Estimated by a model fitted to DFT

We ran ML-predicted r²SCAN+rVV10 on an orthorhombic zirconium monosilicide (010)/rhombohedral BiAlO3(11-20) stack (remark: this method failed a lab check: work of separation) and found that its work of interfacial separation is 1.8 J/m2.